Surrogate-model predictions

We ran estimated r²SCAN+rVV10 on cubic C(110) deposited on MgBe2N2(0001) and found that its work of separation is 0.75 J/m².

When I-42m Cu2HgGeS4(110) on F-43m ZrCoBi(110) is calculated with estimated r²SCAN+rVV10, the work of separation is 1.92 J/m².

When BiPO4(10-10) deposited on Rb2O(100) is calculated with estimated r²SCAN+rVV10, the work of separation is 0.67 J/m².

When Ti2GaC(0001) deposited on Ta2GaC(0001) is calculated with estimated r²SCAN+rVV10, the work of separation is 5.58 J/m².